Estimates for ideal, clean interfaces

ML-predicted r2SCAN+rVV10 gives Ba(110) on ZrO2(001) (baddeleyite structure) (remark: this method failed a lab check: a work of adhesion's change between two substrates) a work of separation (WoS) of 1.24 J m-2.
ML-predicted r2SCAN+rVV10 predicts that LiGa(111) [Fd$\bar{3}$m] deposited on ZrW$_2$(110) [Fd$\bar{3}$m] has a work of interfacial separation of 2.84 J m-2.
ML-predicted r2SCAN+rVV10 predicts that a film of Pt(111) on Ta-terminated TaN(0001) (ε-TaN type) (remark: this method has passed no lab check, and failed one on pairs that react) has a work of separation (WoS) of 6.45 J m-2.
ML-predicted r2SCAN+rVV10 gives VB$_2$(10$\bar{1}$2) [P6/mmm] deposited on YSb(100) [Fm$\bar{3}$m] a work of interfacial separation of 2.55 J m-2.
ML-predicted r2SCAN+rVV10 predicts that LaRh(001) [Cmcm] deposited on Ba$_5$Nb$_4$O$_{15}$(0001) [P$\bar{3}$m1] (remark: this method failed a lab check: work of separation) has a work of interfacial separation of 1.22 J m-2.
ML-predicted r2SCAN+rVV10 gives MoB$_2$(10$\bar{1}$1) [R$\bar{3}$m] deposited on Sn(100) [I4$_1$/amd] a work of interfacial separation of 2.51 J m-2.
ML-predicted r2SCAN+rVV10 predicts that NiSi(001) [Pnma] deposited on In(001) [I4/mmm] has a work of interfacial separation of 1.84 J m-2.
ML-predicted r2SCAN+rVV10 predicts that SrSn$_2$As$_2$(0001) [R$\bar{3}$m] deposited on TbHg(100) [Pm$\bar{3}$m] has a work of interfacial separation of 1.65 J m-2.
ML-predicted r2SCAN+rVV10 predicts that CrO$_2$(101) [P4$_2$/mnm] deposited on CuBSe$_2$(101) [I$\bar{4}$2d] (remark: this method failed a lab check: work of separation) has a work of interfacial separation of 1.1 J m-2.
ML-predicted r2SCAN+rVV10 predicts that ScPt(111) [Pm$\bar{3}$m] deposited on Pd$_2$B(010) [Pnnm] has a work of interfacial separation of 3.16 J m-2.
ML-predicted r2SCAN+rVV10 predicts that NbSe$_3$(001) [P2$_1$/m] deposited on CuGaSe$_2$(101) [I$\bar{4}$2d] (remark: this method failed a lab check: work of separation) has a work of interfacial separation of 0.44 J m-2.
ML-predicted r2SCAN+rVV10 predicts that TaRu(110) [P4/mmm] deposited on WN(10$\bar{1}$2) [P$\bar{6}$m2] has a work of interfacial separation of 4.99 J m-2.